Estimates for ideal, clean interfaces

- Pnma ThS2(011) on R-3m Ba3Nb2O8(01-12): estimated r2SCAN+rVV10 interfacial work of separation 1.04 J m⁻²
- tetragonal Nb5Se4 (100) on cubic Rb2SnCl6 (100): estimated r2SCAN+rVV10 (remark: this method failed a lab check: work of separation) interfacial work of separation 0.18 J m⁻²
- α2-Ti3Al (0001) on L21 Co2MnSn (100): estimated r2SCAN+rVV10 interfacial work of separation 4.89 J m⁻²
- R-3m RbLuS2(10-14) on R-3m Bi2Te3(0001): estimated r2SCAN+rVV10 interfacial work of separation 0.32 J m⁻²
- D8m V5Si3 (110) on bcc Li (111): estimated r2SCAN+rVV10 interfacial work of separation 2.41 J m⁻²
- Pm-3m Ba3SnO(110) on P63/mmc Er(0001): estimated r2SCAN+rVV10 interfacial work of separation 0.95 J m⁻²
- P21/c TaON(100) on Pna21 CdP2(010): estimated r2SCAN+rVV10 interfacial work of separation 0.67 J m⁻²
- rutile RuO2 (110) on hexagonal Ru (0001): estimated r2SCAN+rVV10 interfacial work of separation 2.66 J m⁻²
- P-3m1 BaMg2P2(0001) on I-42d SiO2(110): estimated r2SCAN+rVV10 interfacial work of separation 1.91 J m⁻²
- β-PbF2 (111) on cubic GaAs (110): estimated r2SCAN+rVV10 interfacial work of separation 0.61 J m⁻²
- Re(0001) on Al-ended Ti3AlC2(0001) (312 MAX structure): estimated r2SCAN+rVV10 (remark: this method has passed no lab check, and failed one on pairs that react) interfacial work of separation 4.16 J m⁻²
- α-W (111) on cubic HfN (100): estimated r2SCAN+rVV10 interfacial work of separation 3.24 J m⁻²
- Fd-3m MgCu2(111) on Pm-3m Ti3AlN(100): estimated r2SCAN+rVV10 interfacial work of separation 3.05 J m⁻²
- orthorhombic CoGe2 (110) on face-centered cubic Ni (110): estimated r2SCAN+rVV10 interfacial work of separation 4 J m⁻²
- Cmcm Zr3AlN(021) on P42/mnm CoF2(100): estimated r2SCAN+rVV10 (remark: this method failed a lab check: work of separation) interfacial work of separation 2.67 J m⁻²
- monoclinic TaSe3 (001) on cubic LaH2 (111): estimated r2SCAN+rVV10 interfacial work of separation 1.86 J m⁻²
- Ce(111) on ThO2(111) (fluorite structure): estimated r2SCAN+rVV10 (remark: this method failed a lab check: a work of adhesion's change between two substrates) interfacial work of separation 1.3 J m⁻²
- hexagonal BaNiO3 (11-20) on trigonal CdAs2O6 (10-10): estimated r2SCAN+rVV10 interfacial work of separation 1.19 J m⁻²
- hexagonal Ru (0001) on hexagonal Tm (10-10): estimated r2SCAN+rVV10 interfacial work of separation 4.18 J m⁻²
- P-3m1 PtSe2(0001) on P6/mmm NbB2(11-20): estimated r2SCAN+rVV10 interfacial work of separation 1.06 J m⁻²
- Fm-3m Yb(111) on R-3m Bi4Se3(0001): estimated r2SCAN+rVV10 interfacial work of separation 1.36 J m⁻²
- cubic AlSb (110) on perovskite YCrO3 (001): estimated r2SCAN+rVV10 interfacial work of separation 1.33 J m⁻²
- α-BaCu2S2 (100) on orthorhombic Au2O3 (010): estimated r2SCAN+rVV10 interfacial work of separation 2.61 J m⁻²
- tetragonal Hf3Si2 (111) on cubic ZrRu (110): estimated r2SCAN+rVV10 interfacial work of separation 3.62 J m⁻²
- monoclinic Ta2O5 (100) on hexagonal LiO (0001): estimated r2SCAN+rVV10 interfacial work of separation 0.78 J m⁻²
- Pb(001) on HfC(001) (rock salt structure): estimated r2SCAN+rVV10 (remark: this method has passed no lab check, and failed one on pairs that react) interfacial work of separation 1.05 J m⁻²
- WC-type ZrTe (11-20) on hexagonal ZnO (0001)A: estimated r2SCAN+rVV10 (remark: this method failed a lab check: work of separation) interfacial work of separation 2.8 J m⁻²
- tetragonal Hf3Si2 (111) on cubic AgCl (100): estimated r2SCAN+rVV10 (remark: this method failed a lab check: work of separation) interfacial work of separation 2.14 J m⁻²
- monoclinic ZnWO4 (110) on orthorhombic SrZnO2 (001): estimated r2SCAN+rVV10 interfacial work of separation 2.07 J m⁻²
- rhombohedral RbDyS2 (0001) on trigonal AlPO4 (0001): estimated r2SCAN+rVV10 interfacial work of separation 0.58 J m⁻²
- CuPd (110)/β-gallia-structured Ga2O3 (100) stack: estimated r2SCAN+rVV10 (remark: this method failed a lab check: a work of adhesion's change between two substrates) interfacial work of separation 0.97 J m⁻²
- Pm-3m YbPd(111) on Pm-3m LaPd3(100): estimated r2SCAN+rVV10 interfacial work of separation 2.98 J m⁻²